Compound & Theory & Dipole potential step across the interface [eV] \\
\hline
rhombohedral MoS2(0001) covered by rhombohedral RbTmS2(10-14) & ML-r²SCAN+rVV10 & -0.36 \\
cubic BaSnO3(110) covered by tetragonal Nb4O5(201) & ML-r²SCAN+rVV10 & -0.62 \\
rhombohedral Bi2GeTe4(0001) covered by cubic AlP(111)B & ML-r²SCAN+rVV10 & 0.74 \\
monoclinic BiVO4(010) covered by orthorhombic ZnAs(100) & ML-r²SCAN+rVV10 & -0.09 \\